At the ML-r²SCAN+rVV10 level, rhombohedral rubidium thallium chloride Rb3Tl2Cl9 in R-3c, no. 167 (remark: without LO-TO splitting) shows a top optical phonon of 285 cm⁻¹.

According to ML-r²SCAN, the (110) surface of AgInTe2 in I-42d has an adsorption energy of N by r2SCAN of 2.48 eV.